Source of all values: a machine-learned model estimating the named method's output, not calculations or measurements. Some random noise has been added.

Applied to the Ru(0001)/Zr-ended CaZrO3(010) (orthorhombic perovskite structure) interface with an amount of Cl equivalent to 3/4 ML (remark: not checked against measurements), ML-r2SCAN gives the relaxed adhesion energy (work per area to split the interface, minimized over which surface keeps the impurity) as 0.57 J/m2.
The entry for the Mo(110)/Ti-ended tetragonal perovskite-type PbTiO3(100) stack with N at an areal density of 7.7 nm^-2 between the layers (remark: this method failed a lab check: a work of adhesion's change between two substrates) records the ML-r2SCAN+rVV10 relaxed work of separation as 1.5 J/m².
The ML-r2SCAN+rVV10 result for the impurity-modified work of separation of the Sb(0001)-on-wurtzite-type AlN(11-20) interface carrying an amount of S equivalent to 3/4 ML (remark: this method failed its lab check) is 0.4 J/m2.
With exchange and correlation described by ML-r2SCAN+rVV10, the impurity-modified work of separation for W(110) bonded to B-ended W2B(001) (CuAl2 structure) with Si at an areal density of 14.6 nm^-2 in between (remark: this method has passed no lab check, and failed one on pairs that react) is about 2.8 J/m2.
System: Au(111) on baddeleyite-type HfO2(-111) with S at 9.2 atoms per nm² trapped beneath the film (remark: not checked against measurements); functional: ML-r2SCAN; relaxed work of adhesion: about 0.1 J/m2.
For Pd(001) on rutile-type TiO2(110) with B at a dose of 2.6e14 cm^-2 where the two meet (remark: this method failed a lab check: a work of adhesion's change between two substrates), the relaxed separation work (lower of the values for leaving the impurity on the film or on the substrate) expected from ML-r2SCAN+rVV10 is 1.4 J/m2.
Entry for Ag(111) on orthorhombic perovskite-type LaScO3(001) with Mn at 5.7 atoms per nm² trapped beneath the film (remark: not checked against measurements): ML-r2SCAN separation energy per unit area (after relaxation, impurity kept on the side that minimizes the energy) = 1.1 J/m².
For the Al(111)/LaB6(111) (calcium hexaboride structure) interface after the addition of 4.5e14 atoms/cm² of F (remark: not checked against measurements), the relaxed separation work at the ML-r2SCAN level of theory is 0.6 J/m2.
Here the impurity-modified work of separation for the Pd(111)/CrB-type VB(111) boundary decorated with B at a coverage of 0.19 ML (remark: this method has passed no lab check, and failed one on pairs that react) is given by ML-r2SCAN+rVV10 as 4.13 J/m².
Result for fluorite-type PbF2(111) covered first with 10.0 atoms/nm² of Ti and then with Pt(111) (remark: this method failed a lab check: a work of adhesion's change between two substrates), ML-r2SCAN+rVV10 level, impurity-modified work of separation: 2.6 J/m2.
Within the ML-r2SCAN+rVV10 approximation, the separation energy per unit area (after relaxation, impurity kept on the side that minimizes the energy) for Nb(110) on anti-CdI2-type Ta2C(0001) with Cl impurities at 8.4e14 cm⁻² between them (remark: this method has passed no lab check, and failed one on pairs that react) takes the value 0.8 J/m².
Using ML-r2SCAN, we find that the relaxed separation energy per unit area for an overlayer of Ta(110) on baddeleyite-type HfO2(001) with B at an areal density of 10.7 nm^-2 at the buried interface (remark: not checked against measurements) is 1.08 J/m².
Within ML-r2SCAN+rVV10, the relaxed work of adhesion for rock salt-type CaO(110) coated with Cd(0001), with 3.5e14 F atoms per square centimetre at the boundary (remark: this method failed a lab check: a work of adhesion's change between two substrates) comes to 2.3 J/m².
The ML-r2SCAN prediction for the relaxed adhesion energy (work per area to split the interface, minimized over which surface keeps the impurity) of Tl(0001)/Ti-ended 211 MAX-type Ti2AlN(0001) with 11.1 atoms of Mn per square nanometre between film and substrate (remark: not checked against measurements) is about 2.1 J/m².
The short answer is that the ML-r2SCAN relaxed work of adhesion for the Cu(001)/rhombohedral oxyfluoride-type YOF(0001) interface after the addition of an amount of S equivalent to 0.50 ML (remark: not checked against measurements) is 0.1 J/m2.
We consider the CuAu(101)/molybdenum disilicide-type WSi2(101) junction incorporating 11.1 atoms of F per square nanometre (remark: this method has passed no lab check, and failed one on pairs that react), for which the ML-r2SCAN+rVV10 work of adhesion (energy per area to part the interface into relaxed surfaces, leaving the impurity where the energy is lower) is about 0.44 J/m2.
Density functional theory with ML-r2SCAN+rVV10 puts the work of separation (relaxed, with the impurity staying on whichever surface gives the lower energy) for La(111)/fluorite-type CaF2(110) with an amount of Ti equivalent to 1.50 ML between film and substrate (remark: this method failed a lab check: a work of adhesion's change between two substrates) at 0.9 J/m².
The ML-r2SCAN+rVV10 functional places the work of separation after relaxation for an interface holding 7.9e14 N atoms per square centimetre between Mo(110) and rock salt-type LiF(001) (remark: this method failed a lab check: a work of adhesion's change between two substrates) at 0.41 J/m2.
